Formula; Method; Remark; Electron barrier height [eV]
ScGa deposited on AlN(000-1); ML-r²SCAN with HSE06 band edges; this method failed a lab check; 2.1
Ti3Pd5 deposited on AlN(0001); ML-r²SCAN with HSE06 band edges; this method failed a lab check; 2.9
Nb3Sn deposited on H-terminated diamond(111); ML-r²SCAN with HSE06 band edges; this method failed a lab check; 4.9
ZrSi2 deposited on GaN(0001); ML-r²SCAN with HSE06 band edges; this method failed a lab check; 0.5
CoSi2 on AlGaN2(10-10); ML-r²SCAN with HSE06 band edges; this method failed a lab check; 1.6
AuSn on AlGaN2(000-1); ML-r²SCAN with HSE06 band edges; this method failed a lab check; 2.3
Ta2Ni deposited on H-terminated diamond(110); ML-r²SCAN with HSE06 band edges; this method failed a lab check; 4.7
IrO2 deposited on 3C-SiC(001); ML-r²SCAN with HSE06 band edges; this method failed a lab check; 0.6
IrSn deposited on Ge(111); ML-r²SCAN with HSE06 band edges; this method failed a lab check; 0.7
Nb3Os deposited on InAlAs2(001); ML-r²SCAN with HSE06 band edges; this method failed a lab check; 0.6
Pd2Ga deposited on c-BN(001); ML-r²SCAN with HSE06 band edges; this method failed a lab check; 3.4
Y5Sn3 deposited on Ge(001); ML-r²SCAN with HSE06 band edges; this method failed a lab check; 0.3
Hf3Rh5 on 6H-SiC(000-1); ML-r²SCAN with HSE06 band edges; this method failed a lab check; 1.1
ZrGa deposited on ZnS(110); ML-r²SCAN with HSE06 band edges; this method failed a lab check; 1.1
ScNi2Ga on AlN(10-10); ML-r²SCAN with HSE06 band edges; this method failed a lab check; 2.5
WRh3 on α-Ga2O3(0001); ML-r²SCAN with HSE06 band edges; this method failed a lab check; 1.3
RhSn2 deposited on α-Ga2O3(0001); ML-r²SCAN with HSE06 band edges; this method failed a lab check; 1.5
Mo2C on ZnO(0001); ML-r²SCAN with HSE06 band edges; this method failed a lab check; -0.2
TiC on diamond(001); ML-r²SCAN with HSE06 band edges; this method failed a lab check; 3.9
RuAl deposited on β-Ga2O3(100); ML-r²SCAN with HSE06 band edges; this method failed a lab check; 0.2
AuGa2 deposited on diamond(001); ML-r²SCAN with HSE06 band edges; this method failed a lab check; 4.6
LaS deposited on diamond(111); ML-r²SCAN with HSE06 band edges; this method failed a lab check; 3.9
Ti5Sn3 deposited on GaN(10-10); ML-r²SCAN with HSE06 band edges; this method failed a lab check; 0.6
IrSi deposited on AlGaN2(0001); ML-r²SCAN with HSE06 band edges; this method failed a lab check; 1.8
ZrCu5 deposited on Si(001), with As segregated at the interface; ML-r²SCAN with HSE06 band edges; this method failed a lab check; 0.2
Pt3Sn deposited on AlSb(001); ML-r²SCAN with HSE06 band edges; this method failed a lab check; 1.0
Ti3Pd5 deposited on InGaP2(001); ML-r²SCAN with HSE06 band edges; this method failed a lab check; 0.8
Hf3Ge2 deposited on GaN(000-1); ML-r²SCAN with HSE06 band edges; this method failed a lab check; 0.9
YPd3 on AlN(10-10); ML-r²SCAN with HSE06 band edges; this method failed a lab check; 2.8
HfPt3 deposited on AlGaN2(10-10); ML-r²SCAN with HSE06 band edges; this method failed a lab check; 2.0
IrSn2 deposited on Si(111); ML-r²SCAN with HSE06 band edges; this method failed a lab check; 0.7
TiNi3 on InGaP2(001); ML-r²SCAN with HSE06 band edges; this method failed a lab check; 0.8